Throughout this document, values are a machine-learned model's estimates of what the named functional would produce, not calculations or measurements. Some random noise has been added.

Going by surrogate r2SCAN+rVV10, the work of separation after relaxation for Ag(111) on OsB2(210) (ruthenium diboride structure) with O at a dose of 1.1e15 cm^-2 between them (remark: this method has passed no lab check, and failed one on pairs that react) should be 0.7 J/m2.
Property: defect binding energy (pair and separate parts all uncharged, positive means bound); system: the Bi_Si substitutional defect paired with a single W interstitial at nearest-neighbour distance in SiGe, ordered as zinc blende (the real alloy is random); surrogate HSE06 value: about -0.22 eV.
With the surrogate HSE06 functional, the neutral-pair binding energy for quartz-type GeO2 with a single Se atom replacing O sitting right next to a single Li interstitial works out to 0.0 eV.
With the surrogate HSE06 functional, the defect-defect binding energy for Ni on a host lattice site as a nearest neighbour of Fe at an interstitial site in Ge (remark: all defects neutral) works out to 1.58 eV.
In this work, the bulk-to-interface transfer energy (dopant energy at the best interface site minus that in the semiconductor) for the Ta5Si3/SiGe(001) heterointerface hosting interstitial Fe (remark: an idealized interface) at the surrogate r2SCAN level is about -3.18 eV.
If surrogate HSE06 is used for monolayer WSe2 with one Pd atom adsorbed on the sheet sitting right next to N on the Se sublattice, the resulting pair binding strength (energy by which the neutral pair lies below its separate neutral constituents) is 2.7 eV.
With surrogate r2SCAN, the segregation energy (energy change on moving the dopant from inside the semiconductor to its most stable interface site) for the Ni2Si/Ge(110) interface with a single Cl interstitial (remark: an idealized interface) is -2.2 eV.
In this work, the binding energy (separated minus paired, all defects neutral) for the V_In defect with Na at a site normally held by In as its nearest neighbour in InGaAs2 (P-4m2) at the surrogate HSE06 level is 0.8 eV.
For a complex of substitutional Au and the B interstitial at nearest-neighbour separation in silicon, we find the surrogate HSE06 pair stabilization energy (energy saved by combining two neutral defects into a neutral complex) to be 1.5 eV.
Our surrogate HSE06 estimate of the neutral complex binding energy for substitutional La on the Hf site and S at an interstitial site in adjacent positions in the monoclinic HfO2 lattice is about 1.5 eV.
The defect-pair binding energy obtained with surrogate HSE06 for the 1NN complex of substitutional Mg on the Si site with a single Br atom replacing Si in SiGe (remark: all defects neutral) is about 1.9 eV.
For substitutional Sb paired with substitutional Be at nearest-neighbour distance in germanium (remark: all defects neutral), surrogate HSE06 gives the defect-pair binding energy as 1.54 eV.
For C-ended W2C(110) (ζ-Fe2N structure) coated with Sb(0001), with 3/4 ML of F at the boundary (remark: this method has passed no lab check, and failed one on pairs that react), the surrogate r2SCAN+rVV10 relaxed work of separation (cost per unit area of detaching the film, with the impurity on the more favourable face) is 0.18 J/m².
With surrogate r2SCAN+rVV10, the relaxed film-substrate work of separation for the Rh(001)/LiNbO3(11-20) (lithium niobate structure) boundary decorated with a sheet density of 6.1e14 F atoms per cm² (remark: this method failed a lab check: a work of adhesion's change between two substrates) is about 2.0 J/m².
Q: What is the surrogate HSE06 defect-pair binding energy for As occupying one Ge site immediately neighbouring the Fe interstitial in germanium (remark: all defects neutral)? A: 0.7 eV.
